Estimated by a model fitted to DFT

Within ML-predicted HSE06, Cd substituting Zr and migrating via a Zr vacancy [-6] in ZrO2 (tetragonal) is found to have a kinetic barrier to long-range diffusion of 2.68 eV. The N interstitial in charge state -3 in MgO (rock-salt) was studied in surrogate r2SCAN, where its diffusion barrier equals 2.2 eV. The +1 state of F interstitial in zinc-blende AlAs was studied in ML-predicted HSE06, where its activation energy for migration equals 1.82 eV. Within surrogate HSE06, migration of interstitial Sb in YF3 (Pnma) (orthorhombic, charge +5) is found to have a long-range migration barrier of 2.4 eV.